Neural-network predictions for real and hypothetical materials (not simulated directly).

Crystal; Space group; Case; Method; Remark; Acceptor level (0/−1) above Ev [eV]
rhombohedral Sn2PbI6; #166; vanadium-for-lead substitution; ML-r2SCAN+rVV10 with HSE06 band edges; further charges may be stable; 1.98
tetragonal BeCdTe2; #122; lithium-for-cadmium substitution (Li_Cd); ML-HSE06 hybrid DFT; further charges may be stable; 0.08